# A fitted model's guesses for materials that may not exist (not calculations)

According to ML-r2SCAN, V5Si3 on InGaP2(001) has an interface energy of 0.89 J/m².
According to ML-r2SCAN, a film of Pd₂Ga on Si(111), with In segregated at the interface has an interface energy of 0.40 J/m².
According to ML-r2SCAN, a film of ScGa₂ on GaN(0001) has an interface energy of 0.54 J/m².
At the ML-r2SCAN level, a film of YAu on CdZnTe₂(110) shows an interface energy of -0.41 J/m².
At the ML-r2SCAN level, Sc5Pb3 on Si(001) shows an interface energy of 0.16 J/m².
According to ML-r2SCAN, a film of ZrGe₂ on CdS(101̄0) has an interface energy of -0.50 J/m².
At the ML-r2SCAN level, a film of Er on 6H-SiC(0001̄) shows an interface energy of 0.80 J/m².
At the ML-r2SCAN level, a film of Zr₅Ge₃ on CdSe(101̄0) shows an interface energy of -0.27 J/m².